Surrogate-model predictions

Migration of interstitial chromium in MgO (Fm-3m) (rock-salt, charge +2) was studied in ML-predicted HSE06, where its migration energy equals 0.68 eV.